Estimates for ideal, clean interfaces

We ran ML-predicted r²SCAN+rVV10 on Fd-3m La2Zr2O7(110) on Pnma LaFeO3(100) and found that its work per unit area to separate the interface into two free surfaces is 1.02 J m-2. We ran ML-predicted r²SCAN+rVV10 on Na(110) on K-ended KMgF3(001) (cubic perovskite structure) (remark: this method failed a lab check: a work of adhesion's change between two substrates) and found that its reversible work per unit area to separate the interface into two free surfaces is 0.2 J m-2. When C2/m TaAs2(10-1) on Pm-3m Sc3InN(100) is calculated with ML-predicted r²SCAN+rVV10, the work per unit area to separate the interface into two free surfaces is 2.51 J m-2. We ran ML-predicted r²SCAN+rVV10 on the tetragonal MgSiAs$_2$(100)/hexagonal K$_3$Sb(0001) interface and found that its work per unit area to separate the interface into two free surfaces is 1.13 J m-2. We ran ML-predicted r²SCAN+rVV10 on the bcc Na(100)/rhombohedral Sb(01-15) interface and found that its work per unit area to separate the interface into two free surfaces is 0.97 J m-2. When a Cr(110) coating on SnO$_2$(100) (rutile type) is calculated with ML-predicted r²SCAN+rVV10 (remark: this method failed a lab check: a work of adhesion's change between two substrates), the reversible work per unit area to separate the interface into two free surfaces is 3.97 J m-2. When the orthorhombic CaH$_2$(011)/perovskite YScO$_3$(001) interface is calculated with ML-predicted r²SCAN+rVV10, the work per unit area to separate the interface into two free surfaces is 1.96 J m-2. We ran ML-predicted r²SCAN+rVV10 on the tetragonal TiSb$_2$(110)/orthorhombic CrB(010) interface and found that its work per unit area to separate the interface into two free surfaces is 3.35 J m-2. We ran ML-predicted r²SCAN+rVV10 on the rhombohedral Ba$_2$BiSbO$_6$(10-14)/cubic ScNiBi(110) interface and found that its work per unit area to separate the interface into two free surfaces is 2.02 J m-2. When Fd-3m ZrMo2(110) on Cmce CoGe2(201) is calculated with ML-predicted r²SCAN+rVV10, the work per unit area to separate the interface into two free surfaces is 3.88 J m-2. When the AlB2-type YbSi$_2$(10-11)/trigonal SrGeTeO$_6$(11-22) interface is calculated with ML-predicted r²SCAN+rVV10 (remark: this method failed a lab check: work of separation), the work per unit area to separate the interface into two free surfaces is 1.99 J m-2. When the rock-salt TbN(100)/monoclinic HfS$_3$(001) interface is calculated with ML-predicted r²SCAN+rVV10, the work per unit area to separate the interface into two free surfaces is 0.89 J m-2.